{"compound": "W7PdSe16 (tungsten palladium selenide)", "space_group": "Cc", "method": "ML-r²SCAN", "high-frequency dielectric constant ε∞ (r2SCAN)": 13.3}
{"compound": "PbLuCuSe3 (lead lutetium copper selenide)", "space_group": "Cmcm", "method": "ML-r2SCAN and r2SCAN+rVV10", "ε∞": 10.1}
{"compound": "Nb2PSe10", "space_group": "P21212", "method": "ML-r2SCAN and r2SCAN+rVV10", "ε∞": 6.77}
{"compound": "BaMoF5 (barium molybdenum fluoride)", "space_group": "C2/c", "method": "ML-r2SCAN+U and HSE06", "ε∞": 2.15}
{"compound": "TiNbSbO6", "space_group": "C2/m", "method": "ML-r2SCANh", "ε∞": 5.50}
{"compound": "thallium(III) sulfide", "space_group": "C2/c", "method": "ML-r2SCAN and r2SCAN+rVV10", "ε∞": 9.3}
{"compound": "ferric arsenate", "space_group": "P2/c", "method": "ML-HSE", "ε∞": 4.77}
{"compound": "Bi4SeS5", "space_group": "C2/m", "method": "ML-r2SCAN and r2SCAN+rVV10", "ε∞": 15.6}